Surrogate-model predictions

P4/mmm TiAlN2(001) [rock salt (100)] on P63/mmc Cr2AlC(0001)
functional: estimated r²SCAN+rVV10
interface separation energy: 3.39 J m-2

trigonal PbSb2O6(10-12) with a cubic PdCu3(100) overlayer
functional: estimated r²SCAN+rVV10
remark: this method failed a lab check: work of separation
interface separation energy: 1.81 J m-2

P63/mcm Zr5Al3C(10-10) on Fm-3m Ag(110)
functional: estimated r²SCAN+rVV10
interface separation energy: 2.46 J m-2

HfO2(010) (Pbca) with an orthorhombic Sr2Sn(100) overlayer
functional: estimated r²SCAN+rVV10
interface separation energy: 1.28 J m-2

cubic Cu3NbS4(100) with a cubic HfMo2(100) overlayer
functional: estimated r²SCAN+rVV10
remark: this method failed a lab check: work of separation
interface separation energy: 2.84 J m-2

tetragonal BaNb4O6(001) with a cubic NdB6(111) overlayer
functional: estimated r²SCAN+rVV10
interface separation energy: 1.15 J m-2

hexagonal LaZn5(10-10) with a hexagonal NbN(10-11) overlayer
functional: estimated r²SCAN+rVV10
interface separation energy: 2.72 J m-2

monoclinic Nb2O5(111) with an orthorhombic Co2Si(100) overlayer
functional: estimated r²SCAN+rVV10
remark: this method failed a lab check: work of separation
interface separation energy: 2.16 J m-2

hexagonal Nb2AlC(0001) with an orthorhombic TiGe2(111) overlayer
functional: estimated r²SCAN+rVV10
interface separation energy: 3.91 J m-2

Cmcm YGe(010) on R-3 Mo3Te4(01-12)
functional: estimated r²SCAN+rVV10
interface separation energy: 1.18 J m-2

monoclinic Cu2GeS3(010) with a tetragonal Ti3Ge(110) overlayer
functional: estimated r²SCAN+rVV10
remark: this method failed a lab check: work of separation
interface separation energy: 2.52 J m-2

hexagonal MoTe2(0001) with an orthorhombic YFeO3(110) overlayer
functional: estimated r²SCAN+rVV10
interface separation energy: 0.41 J m-2

R-3m As(0001) on Cmcm TiSi2(010)
functional: estimated r²SCAN+rVV10
interface separation energy: 1.66 J m-2

P63/mmc Zr(0001) on P6/mmm NbB2(0001)
functional: estimated r²SCAN+rVV10
interface separation energy: 7.63 J m-2

Pm-3m PrB6(111) on Fm-3m Ba2MgWO6(111)
functional: estimated r²SCAN+rVV10
remark: this method failed a lab check: work of separation
interface separation energy: 1.17 J m-2

tetragonal Mn2Au(001) with an orthorhombic RuB2(001) overlayer
functional: estimated r²SCAN+rVV10
interface separation energy: 3.93 J m-2

tetragonal Cu2WS4(001) with a tetragonal Cu2ZnGeS4(001) overlayer
functional: estimated r²SCAN+rVV10
interface separation energy: 0.6 J m-2

cubic AgBr(110) with a monoclinic Ni3Sn4(20-1) overlayer
functional: estimated r²SCAN+rVV10
remark: this method failed a lab check: work of separation
interface separation energy: 1.11 J m-2

tetragonal V3B2(100) with a trigonal Ta2N(11-2-1) overlayer
functional: estimated r²SCAN+rVV10
interface separation energy: 5.43 J m-2

cubic VIr3(100) with a cubic Li(100) overlayer
functional: estimated r²SCAN+rVV10
interface separation energy: 3.31 J m-2

rhombohedral B13C2(0001) with a cubic ScAl3(111) overlayer
functional: estimated r²SCAN+rVV10
interface separation energy: 3.65 J m-2

W(111) (Im-3m) with an orthorhombic Pt3Ge2(100) overlayer
functional: estimated r²SCAN+rVV10
interface separation energy: 4.58 J m-2

Fm-3m NbC(100) on C2/m Pt3Si(10-1)
functional: estimated r²SCAN+rVV10
interface separation energy: 2.35 J m-2

orthorhombic Ti2Se(010) with a tetragonal In(101) overlayer
functional: estimated r²SCAN+rVV10
interface separation energy: 2.07 J m-2